Estimated by a model fitted to DFT

cubic diindium trioxide, (Re$_\text{In}$ + Cd$_\text{In}$) complex by surrogate HSE06 -> complex binding energy (Cd$_\text{In}$′ + Re$_\text{In}^{••}$ → (Cd$_\text{In}$-Re$_\text{In}$)$^{•}$, positive = bound) 0.96 eV
magnesium monoxide, (C$_\text{O}$ + Al$_\text{Mg}$) complex by estimated HSE06 -> complex binding energy (neutral defects, positive = bound) 4.14 eV
4H-carborundum in P6$_{3}$mc, No. 186, (C$_\text{Si}$ + Ag$_\text{C}$) complex by estimated HSE06 (remark: shallow levels aren't counted) -> ε(2-/3-) − E$_{v}$ 2.96 eV
tungstenite (tungsten(IV) sulfide) in P6$_{3}$/mmc, No. 194, (Li$_\text{i}$ + Zn$_\text{W}$) complex by surrogate HSE06 (remark: shallow levels aren't counted) -> ε(-/2-) − E$_{v}$ 0.74 eV
monoclinic HfO2 in P21/c, vacancy of Hf next to a vacancy of Hf by surrogate HSE06 -> complex binding energy (E$_{F}$ at the CBM, positive = bound) -1.76 eV
zinc-blende CdTe in F-43m, Nb on Cd's site next to interstitial Te by ML-predicted HSE06 (remark: shallow levels aren't counted) -> ε(+/0) − E$_{v}$ 1.36 eV
β-Ga2O3 in C2/m, Ba on Ga's site next to interstitial O by ML-predicted HSE06 (remark: shallow levels aren't counted) -> ε(-/3-) − E$_{v}$ 3.49 eV
α-Al2O3 in R-3c, P on O's site next to S on O's site by ML-estimated HSE06 -> complex binding energy (neutral defects, positive = bound) 0.6 eV
alpha-quartz silicon(IV) oxide in P3$_{2}$21, No. 154, (Cu$_\text{i}$ + As$_\text{Si}$) complex by estimated HSE06 -> complex binding energy (As$_\text{Si}^{×}$ + Cu$_\text{i}^{•}$ → (As$_\text{Si}$-Cu$_\text{i}$)$^{•}$, positive = bound) 0.97 eV
gallium monophosphide, germanium interstitial migration, neutral charge state by ML-predicted HSE06 -> migration barrier 0.78 eV
titanium(III) nitride, migration of the W$_\text{N}$–V$_\text{N}$ pair by ML-predicted r2SCAN -> migration barrier 3.87 eV
2H-tungsten(IV) selenide, (Re$_\text{W}$ + Be$_\text{W}$) complex by estimated HSE06 -> complex binding energy (neutral defects, positive = bound) 1.37 eV
elemental silicon, (Ru$_\text{Si}$ + Ge$_\text{Si}$) complex by ML-predicted HSE06 (remark: shallow levels aren't counted) -> ε(+/0) − E$_{v}$ 0.84 eV
cuprite (red copper oxide), (Li$_\text{Cu}$ + C$_\text{Cu}$) complex by ML-predicted HSE06 -> complex binding energy (C$_\text{Cu}^{×}$ + Li$_\text{Cu}^{×}$ → (C$_\text{Cu}$-Li$_\text{Cu}$)$^{×}$, positive = bound) 0.32 eV
fluorite calcium difluoride, (Na$_\text{Ca}$ + Ga$_\text{F}$) complex by surrogate HSE06 -> complex binding energy (Ga$_\text{F}$′ + Na$_\text{Ca}$′ → (Ga$_\text{F}$-Na$_\text{Ca}$)′′, positive = bound) -0.31 eV
gallium monoarsenide, (Ni$_\text{i}$ + Sr$_\text{Ga}$) complex by ML-predicted HSE06 (remark: shallow levels aren't counted) -> E$_{c}$ − ε(0/-) 0.8 eV
m-zirconium(IV) oxide, (Lu$_\text{Zr}$ + Cl$_\text{O}$) complex by ML-predicted HSE06 -> complex binding energy (E$_{F}$ at midgap, positive = bound) 0.48 eV
rhombohedral LaAlO3 in R-3c, Ti on Al's site next to Zn on La's site by surrogate HSE06 (remark: shallow levels aren't counted) -> ε(2+/+) − E$_{v}$ 0.25 eV
zinc monoselenide, (Cu$_\text{i}$ + Li$_\text{Zn}$) complex by surrogate HSE06 -> complex binding energy (neutral defects, positive = bound) 3.12 eV
aluminium nitride, (Co$_\text{i}$ + Fe$_\text{Al}$) complex by estimated HSE06 -> complex binding energy (neutral defects, positive = bound) 2.47 eV
C54 titanium disilicide, migration of the Au$_\text{Si}$–V$_\text{Si}$ pair by ML-predicted r2SCAN -> migration barrier 1.47 eV
diamond (carbon), (Mn$_\text{i}$ + As$_\text{C}$) complex by ML-estimated HSE06 -> complex binding energy (As$_\text{C}^{•}$ + Mn$_\text{i}$′ → (As$_\text{C}$-Mn$_\text{i}$)$^{×}$, positive = bound) 2.38 eV
BN in F-43m, Ag on B's site next to interstitial Li by ML-predicted HSE06 -> complex binding energy (neutral defects, positive = bound) 6.08 eV
hafnium zirconate in Pc, No. 7, (Be$_\text{Hf}$ + Al$_\text{Hf}$) complex, alloy with ordered site occupancy by surrogate HSE06 -> complex binding energy (E$_{F}$ at the CBM, positive = bound) 0.11 eV
germanium, (Sb$_\text{Ge}$ + Ag$_\text{Ge}$) complex by surrogate HSE06 -> complex binding energy (Ag$_\text{Ge}$′′ + Sb$_\text{Ge}^{•}$ → (Ag$_\text{Ge}$-Sb$_\text{Ge}$)′, positive = bound) 0.81 eV
gallium mononitride, (S$_\text{N}$ + Mn$_\text{Ga}$) complex by ML-HSE06 (remark: shallow levels aren't counted) -> ε(2+/+) − E$_{v}$ 0.26 eV
indium monophosphide, (Nb$_\text{In}$ + F$_\text{P}$) complex by ML-HSE06 (remark: shallow levels aren't counted) -> ε(3+/2+) − E$_{v}$ 0.02 eV
rutile germanium(IV) oxide, (Sc$_\text{Ge}$ + La$_\text{Ge}$) complex by estimated HSE06 -> complex binding energy (La$_\text{Ge}^{×}$ + Sc$_\text{Ge}^{×}$ → (La$_\text{Ge}$-Sc$_\text{Ge}$)$^{×}$, positive = bound) 0.89 eV
Si2N2O in Cmc21, Sn on Si's site next to a vacancy of O by ML-HSE06 -> complex binding energy (E$_{F}$ at the CBM, positive = bound) 0.97 eV
zinc monoxide, (Co$_\text{i}$ + Ag$_\text{Zn}$) complex by ML-estimated HSE06 -> complex binding energy (Ag$_\text{Zn}$′ + Co$_\text{i}^{•}$ → (Ag$_\text{Zn}$-Co$_\text{i}$)$^{×}$, positive = bound) 0.91 eV
tetragonal SrTiO3 in I4/mcm, Li on Ti's site next to Sc on Sr's site by ML-HSE06 -> complex binding energy (Li$_\text{Ti}$′ + Sc$_\text{Sr}^{•}$ → (Li$_\text{Ti}$-Sc$_\text{Sr}$)$^{×}$, positive = bound) 0.21 eV
gallium(III) antimonide, migration of the Re$_\text{Ga}$–V$_\text{Ga}$ pair, neutral charge state by ML-r2SCAN -> migration barrier 1.83 eV